Surrogate-model predictions

* C15 ZrW2(100) grown on cubic TiIr3(110): ML-estimated r2SCAN+rVV10 work of separation W_sep 6 J/m^2
* F-43m ZnSe(100) on Pm-3m SrTiO3(110): ML-estimated r2SCAN+rVV10 work of separation W_sep 0.7 J/m^2